These calculated values have been blurred a little, so none is exact.

For Mo5Si3 (101) (I4/mcm) on MoO2 (100) (P42/mnm), the work of interfacial separation at the approximate r²SCAN+rVV10 level of theory is about 3.37 J/m2.
The approximate HSE06 result for the binding energy of the complex (Ti_Al (q = 0) + Zr_Al (q = +1) ⇌ (Ti_Al–Zr_Al) (q = +1), positive = bound) of Ti on Al's site next to Zr on Al's site in α-Al2O3 (R-3c) is 0.30 eV.
[approximate r2SCAN] The ΔEm ([0 1 0] direction) for diffusion of the Ge_Si-V_Si complex in Ni1 Si1 (Pnma, No. 62, orthorhombic) is about 2.2 eV.
Using approximate r²SCAN+rVV10, we find that the work of interfacial separation for Fm-3m CoSi2(110) on I-42d CuAlS2(110) (remark: this method failed a lab check: work of separation) is 1.8 J/m2.
If approximate r2SCAN is used for diffusion of the Mo_Ru-V_Ru complex in Ru (P63/mmc, No. 194, hcp), the resulting E_form(vacancy) is 2.94 eV.
Evaluating the interface segregation energy with respect to a bulk-like site in Si0.25Ge0.75 for Ge on (001)-oriented Si0.25Ge0.75 with C occupying Ge or Si lattice sites at the interface (0.79×10¹⁴ per cm²) (remark: the alloy is an ordered stand-in) with approximate r2SCAN gives about -0.05 eV.
The approximate HSE06 value of the binding energy of the complex (Fermi energy at the valence band edge, positive = bound) for Cd on Ga's site next to P on N's site in wurtzite GaN (P63mc) (remark: Cd_Ga–P_N(+5) can rearrange into a lower defect; Cd_Ga–P_N(+5) may not be converged; Cd_Ga–P_N can rearrange into a lower defect) is 2.76 eV.
For migration of the Na interstitial in Cd1 Te1 (F-43m, No. 216, zinc-blende, singly positive), approximate HSE06 gives the 3D migration energy barrier Em as 0.5 eV.
The conduction band offset ΔEc (positive if lower in SiSe2) for SiSe2 (010) (Ibam) covered by MoTe2 (0001) (P63/mmc), according to approximate r²SCAN+rVV10 with HSE06 band edges, is -0.18 eV.
With exchange and correlation described by approximate HSE06, the E_rel (Ga site, GaAs interior, main interface site = 0) for Mn substituting for Al or Ga at the Al0.5Ga0.5As/GaAs(001) interface (1.56×10¹⁴ per cm²) is 0.0 eV.
Here the segregation energy at the most favorable site for Ru in Rh at 550 K is given by approximate r2SCAN as -0.1 eV.
For reference, the approximate r2SCAN segregation energy relative to bulk silicon for the Cu interstitial at the interface between Ge and the Si(001) substrate (1.69×10¹⁴ per cm²) (remark: another sort of site lies lower) is about 0.04 eV.
For the binding energy of the complex (Ga_Zn (q = +1) + Si_Ga (q = +1) ⇌ (Ga_Zn–Si_Ga) (q = +2), positive = bound) for Ga on Zn's site next to Si on Ga's site in InGaZnO4 (P2/m, an ordered alloy), the approximate r2SCAN value is -0.33 eV.
When B in place of Ge or Si at the interface of Ge on Si0.25Ge0.75(001) (0.79×10¹⁴ per cm²) (remark: the alloy is an ordered stand-in) is treated with approximate r2SCAN, the interface segregation energy with respect to a bulk-like site in Si0.25Ge0.75 is -0.10 eV.
